Machine-learning estimates, not calculations

trigonal HfTe₂(0001)/hexagonal Ta₂AlC(0001) interface; ML-estimated r2SCAN+rVV10; interface separation energy: 1.42 J m⁻²